Machine-learning estimates, not calculations

estimated HSE06 gives the Zn-vacancy pair (Zn_i–V_O) in B4 ZnO an E_b (Fermi energy at mid-gap, > 0 is attractive) of 0.13 eV.
ML-estimated r2SCAN gives migration of the Hf_Y–V_Y pair in Y2O3 [Ia-3] (bixbyite, q = -2) a migration barrier of 3.23 eV.